These calculated values have been blurred a little, so none is exact.

According to approximate HSE06 hybrid DFT, the Eb (positive if bound) for neutral defects for a complex of N replacing O and Mg replacing Ga in monoclinic gallia equals 1.40 eV.
For a complex of F replacing O and C replacing Si in α-quartz silicon dioxide (remark: the host may rearrange around F_O(0)), approximate HSE06 hybrid DFT gives the Eb (positive if bound) for neutral defects as about 2.90 eV.
Modelling Mg on In's site next to Ti on In's site in bixbyite In2O3 (Ia-3) with approximate HSE06 hybrid DFT, one finds that the Eb (positive if bound) for neutral defects is 1.84 eV.
What does approximate HSE06 hybrid DFT give for the Eb (positive if bound) for neutral defects of a complex of O replacing S and Nb replacing W in 2H-tungsten disulphide? 0.30 eV.
For a system consisting of a complex of H at an interstitial site and H at an interstitial site in zincite (zinc(II) oxide), the approximate HSE06 hybrid DFT Eb (positive if bound) for neutral defects is 0.03 eV.
Note that the approximate HSE06 hybrid DFT Eb (positive if bound) for neutral defects for a complex of O at an interstitial site and Ga replacing Si in 4H-carborundum is about 0.72 eV.
For B on Si's site next to a vacancy of O in Si2N2O (Cmc21), approximate HSE06 hybrid DFT gives the Eb (positive if bound) for neutral defects as about 2.67 eV.
In the case of F on S's site next to a vacancy of Mo in 2H-MoS2 (P63/mmc), the Eb (positive if bound) for neutral defects from approximate HSE06 hybrid DFT is 2.80 eV.
The approximate HSE06 hybrid DFT data give the Eb (positive if bound) for neutral defects for a complex of B replacing Al and B replacing Al in wurtzite aluminium nitride (P63mc) as about 0.1 eV.
If you need the Eb (positive if bound) for neutral defects for a complex of Be replacing B and Be replacing B in c-boron monoarsenide, approximate HSE06 hybrid DFT gives 0.1 eV.
Method: approximate HSE06 hybrid DFT; property: Eb (positive if bound) for neutral defects; structure: a complex of N replacing O and N replacing O in α-stannous oxide (P4/nmm); value: about -0.10 eV.
The Eb (positive if bound) for neutral defects for a complex of N replacing C and B replacing C in 3C-carborundum, according to approximate HSE06 hybrid DFT, is 2.2 eV.
For a complex of a Zr-site vacancy and F replacing O in zirconium orthosilicate (ZrSiO4) (I41/amd) (remark: the host may rearrange around v_Zr(0)), the approximate HSE06 hybrid DFT Eb (positive if bound) for neutral defects is about 5.73 eV.
Checked the approximate HSE06 hybrid DFT Eb (positive if bound) for neutral defects for a complex of Fe replacing Ga and Be replacing Ga in monoclinic gallia and got 0.02 eV.
Approximate HSE06 hybrid DFT Eb (positive if bound) for neutral defects for a complex of Te replacing As and Si replacing Ga in CuAu-I ordered InGaAs2 (P-4m2, long-range-ordered alloy): about -0.47 eV.
Here the Eb (positive if bound) for neutral defects for a complex of P replacing Si and B replacing Ge in zinc-blende SiGe (long-range-ordered alloy) (remark: P_Si(+1) can rearrange into a lower defect) is given by approximate HSE06 hybrid DFT as about 0.68 eV.
In this work, the Eb (positive if bound) for neutral defects for a complex of Zr replacing Hf and C replacing O in polar orthorhombic hafnium dioxide (Pca21) at the approximate HSE06 hybrid DFT level is 0.47 eV.
Approximate HSE06 hybrid DFT puts the Eb (positive if bound) for neutral defects for a complex of substitutional Ga and substitutional Al in elemental silicon-I at 0.63 eV.
